Predictions of a model fitted to DFT for real and hypothetical materials

fcc Rh(110)/cubic GaSb(110) / ML-r2SCAN+rVV10 with HSE06 band edges (remark: this method failed a lab check) / n-type SBH: 0.49 eV
cubic MgAu(110)/cubic CaSe(100) / ML-r2SCAN+rVV10 with HSE06 band edges (remark: this method failed a lab check) / n-type SBH: 0.92 eV